Compound	Functional	Remark	n-type SBH [eV]
Ta$_{2}$Co on an AlGaN$_{2}$ (10-10) substrate	ML-r²SCAN with HSE06 band edges	this method failed a lab check	1.49